Provenance: each value below was estimated by a machine-learned model emulating the named method, and none was calculated or measured. Some random noise has been added.

For Hf on Ge's site next to Li on Ge's site in diamond-cubic Ge (Fd-3m), we find the ML-estimated HSE06 hybrid DFT E_bind for neutral defects (energy released on pairing) to be 2.4 eV.
The ML-estimated r2SCAN meta-GGA data give the segregation energy (minimum dopant energy over interface sites minus its energy within the semiconductor) for interstitial manganese at the TaGe2/Si(110) interface (remark: an idealized interface) as -2.0 eV.
The table lists the ML-estimated r2SCAN+rVV10 relaxed film-substrate work of separation for Pd(001) in contact with SnO2(101) (rutile structure) across an interface containing an amount of oxygen equivalent to 0.85 ML (remark: this method failed a lab check: a work of adhesion's change between two substrates) as about 1.6 J/m^2.
We report the ML-estimated HSE06 hybrid DFT E_bind for neutral pair from neutral constituents (energy cost of separating the pair) for substitutional indium adjacent to interstitial carbon (In_{Si}–Cᵢ) in Si-I as about 0.91 eV.
For the interfacial dopant segregation energy for sulfur at an interstitial site placed at the Si0.7Ge0.3O2-on-Si(100) interface (remark: an idealized interface; a learned potential made the glass), the ML-estimated r2SCAN meta-GGA value is about -1.5 eV.
The value we adopt for the ML-estimated HSE06 hybrid DFT binding energy Eb (neutral defects, positive if bound) of the (Sc_In + Ti_In) complex in ZB InP is 0.9 eV.
ML-estimated r2SCAN meta-GGA interface segregation energy for arsenic on a host lattice site at an interface site in the TaB/SiGe(110) stack (remark: an idealized interface): -0.8 eV.
Note on an extra copper atom between lattice sites where Ir2Si meets SiGe(100) (remark: an idealized interface): segregation energy (best interface site versus semiconductor bulk, negative values favour pile-up) with ML-estimated r2SCAN meta-GGA is about -1.8 eV.
